ML-r2SCAN, without spin-orbit coupling, over all directions gives BaPt(AsO$_{4}$)$_{2}$ (C2/m) a m$_{e}$* of 1.49 m_0.
ML-r2SCAN+rVV10 predicts that Na2BeBr4 (Pnma) has a m$_{e}$* of 0.36 m_0.
ML-r2SCAN+rVV10 gives BaBiFeS$_{4}$ (C2/m) a m$_{e}$* of 6.8 m_0.
ML-r²SCAN predicts that Sr6Pu3NO9F2 (P-42m) has a m$_{e}$* of 7.5 m_0.